ML-r²SCAN with HSE06's shift gives amorphous Ti₀.₃₅Ca₀.₂₉Zr₀.₂Al₀.₁₆O₀.₄₇₃N₀.₇₇₁ (remark: a learned potential made the glass; this method failed a lab check) an estimated E_g (Tauc) of 3.10 eV.